However they are worded, all statements below give machine-learned estimates of the named method's results, not calculations or measurements. Some random noise has been added.

For the 1NN complex of substitutional N with an interstitial Ru atom in Si, we find the ML-predicted HSE06 complex binding energy (sum of the two neutral formation energies minus that of the neutral pair) to be about 1.6 eV.
Method: ML-predicted HSE06; property: pairwise binding energy; structure: F on a host lattice site with Co at an interstitial site as its nearest neighbour in silicon (remark: all defects neutral); value: 2.2 eV.
For a system consisting of a vacancy whose nearest neighbours include one Sb and one Si in Ge (remark: all defects neutral), the ML-predicted HSE06 cumulative binding energy is about 1.6 eV.
The ML-predicted HSE06 value of the association energy (energy released on pairing, with all species neutral) for the nearest-neighbour pair of the Sb_Si substitutional defect and one Pt atom in place of a host Si atom in SiGe is about 1.42 eV.
ML-predicted HSE06 puts the neutral-interstitial binding energy for Fe at an interstitial site trapped by a vacant site bordered by four In in substitutional positions in Ge (Fd-3m) at about 1.6 eV.
The ML-predicted HSE06 prediction for the neutral-pair binding energy of a complex of a single Pd interstitial and one N atom in an interstitial position at nearest-neighbour separation in germanium is 1.4 eV.
At the ML-predicted HSE06 level, the binding energy (cost of moving the two defects far apart, all species neutral) for the Sc_i defect directly beside Au at an interstitial site in silicon is about 1.3 eV.
The ML-predicted HSE06 result for the pair dissociation energy (energy needed to split the neutral pair into isolated neutral defects) of the Be-on-Si substitution immediately neighbouring one C atom in place of a host Si atom in SiGe, ordered as zinc blende (the real alloy is random) is 0.3 eV.
For reference, the ML-predicted HSE06 incremental binding energy (separate cluster and interstitial minus the combined complex, all neutral) for an interstitial Cu atom added to a dopant-vacancy complex of composition SnV in Si is about 2.9 eV.
The entry for the vacancy-centred AsV cluster in silicon with interstitial Ta attached records the ML-predicted HSE06 trap binding energy (last interstitial only, all species neutral, positive if trapped) as 3.1 eV.
System: an extra Nb atom between lattice sites attached to a monovacancy with three Ga substituted in its first shell in Si (Fd-3m); functional: ML-predicted HSE06; interstitial detachment energy (cost of moving the added interstitial far from the cluster, all species neutral): 1.9 eV.
Our ML-predicted HSE06 estimate of the total association energy (energy released when the vacancy and all dopants come together, all species neutral) for a cluster of one Sn and two C substituted next to a vacancy in Si (Fd-3m) is 1.9 eV.
